Values estimated by a neural network for possibly hypothetical materials (not calculations).

P-4m2 InGaP2(001) [zincblende (100)] on Pnma GdScO3(100)
functional: ML-r2SCAN+rVV10 with HSE06 band edges
remark: 4f levels left out
CBM of InGaP2 relative to GdScO3: -1.6 eV